Learned estimates of DFT results for possibly hypothetical materials:

With ML-DFT-r2SCAN, we obtain for monoclinic Ca<sub>2</sub>Ge<sub>3</sub>Zn<sub>4</sub> (No. 12) a DOS at the Fermi level of 0.188 per eV per atom.